compound & space group & method & remark & result \\
\hline
TiTeSe & P2$_1$/m, monoclinic & ML-r2SCAN+rVV10 & - & compression modulus 30.8 GPa \\
Y$_3$Ge$_2$Cl(1 0 3) surface & Immm, orthorhombic & ML-DFT (r2SCAN) & - & electron work function 3.69 eV \\
CrMnP$_2$(1 2 0) surface & Pmn2$_1$, orthorhombic & ML-RPBE & - & N adsorption energy (RPBE) 0.03 eV \\
amorphous Ba-doped Nb$_2$O$_5$ (8 cation % Ba) & - & ML-r2SCAN+rVV10 & a learned potential made the glass & energy of formation from the elements -2.89 eV atom⁻¹ \\